Estimated by a model fitted to DFT

Q: What does ML-predicted HSE06 give for a Be–Cu defect pair (Beᵢ–Cuᵢ) in cubic Sc₂O₃ (remark: shallow levels aren't counted)?
A: The (4+/3+) level relative to the valence band maximum is 1.64 eV.

Q: What does surrogate HSE06 give for Ga on B's site next to Li on B's site in BN (F-43m) (remark: shallow levels aren't counted)?
A: The (-/2-) level relative to the valence band maximum is 2.02 eV.

Task: estimate the ML-HSE06 result for Mg on Ge's site next to P on O's site in rutile GeO2 (P42/mnm) (remark: shallow levels aren't counted).
Answer: (3+/+) level relative to the valence band maximum 1.85 eV

Task: estimate the estimated HSE06 result for a W–N defect pair (W_In–Nᵢ) in InGaZnO₄ (P2/m) (ordered alloy structure) (remark: shallow levels aren't counted).
Answer: (3+/2+) level relative to the valence band maximum 0.67 eV

Task: estimate the ML-estimated HSE06 result for a Re–vacancy defect pair (Re_Mg–V_Mg) in B1 MgO (remark: shallow levels aren't counted).
Answer: (-/2-) level relative to the valence band maximum 5.7 eV

Task: estimate the estimated HSE06 result for a S–vacancy defect pair (S_O–V_O) in bixbyite In₂O₃ (Ia3̄) (remark: shallow levels aren't counted).
Answer: (8+/4+) level relative to the valence band maximum 0.23 eV

Task: estimate the ML-HSE06 result for Fe on Hf's site next to interstitial Cu in HfO2 (Pca21) (remark: shallow levels aren't counted).
Answer: (2+/+) level relative to the valence band maximum 0.9 eV

Q: What does ML-HSE06 give for a S–Sb defect pair (S_C–Sb_C) in diamond (C) (remark: shallow levels aren't counted)?
A: The (2+/+) level relative to the valence band maximum is 1.63 eV.

Task: estimate the ML-HSE06 result for Ge on Si's site next to Li on Si's site in β-Si3N4 (P63/m) (remark: shallow levels aren't counted).
Answer: (3-/5-) level relative to the valence band maximum 5.74 eV

Q: What does estimated HSE06 give for an As–W defect pair (As_Sr–W_Sr) in antiferrodistortive SrTiO₃ (remark: shallow levels aren't counted)?
A: The (5+/4+) level relative to the valence band maximum is 1.85 eV.

Q: What does ML-predicted HSE06 give for Be on Ga's site next to interstitial F in zinc-blende GaAs (F-43m) (remark: shallow levels aren't counted)?
A: The (0/2-) level relative to the valence band maximum is 0.72 eV.

Q: What does surrogate HSE06 give for F on O's site next to Ge on Si's site in Si2N2O (Cmc21) (remark: shallow levels aren't counted)?
A: The (+/-) level relative to the valence band maximum is 3.21 eV.

Q: What does estimated HSE06 give for C on La's site next to C on La's site in hexagonal La2O3 (P-3m1) (remark: shallow levels aren't counted)?
A: The (2+/0) level relative to the valence band maximum is 3.53 eV.

Task: estimate the estimated HSE06 result for a Lu–Zr defect pair (Lu_Si–Zr_Si) in alpha-quartz SiO₂ (P3₂21) (remark: shallow levels aren't counted).
Answer: (+/0) level relative to the valence band maximum 1.02 eV

Q: What does ML-HSE06 give for a Sc–vacancy defect pair (Sc_C–V_Si) in 4H-SiC (P6₃mc) (remark: shallow levels aren't counted)?
A: The (-/2-) level relative to the valence band maximum is 2.5 eV.

Q: What does ML-estimated HSE06 give for P on N's site next to interstitial Mn in wurtzite AlN (P63mc) (remark: shallow levels aren't counted)?
A: The (3+/2+) level relative to the valence band maximum is 1.01 eV.